compound, space group, system, theory, migration barrier [eV]
K2ZrV2O8, P-3, "Zr migration by the interstitial mechanism, charge: 4, path: the easiest", ML-HSE06 on a learned potential's paths, 1.59